Formula  Symmetry  Method  Fermi velocity vF (rms) [×10⁵ m/s]
Ag4VPt5  Pm  ML-r2SCAN meta-GGA  5.08
Ga4Cu2Ag6Pd3Pt4  Pmmn  ML-r2SCAN meta-GGA  7.76
Au1 Mg1 Pd5 Zn4  P6mm  ML-r2SCAN meta-GGA  8.3
Mo1 Rh1 Ti3  Cmcm  ML-r2SCAN meta-GGA  2.85